ML-r²SCAN+rVV10 gives HfHgB (space group No. 164) an incompressibility of 136 GPa.

ML-r2SCAN gives Au3Si4P4H (space group P3m1) an incompressibility of 66 GPa.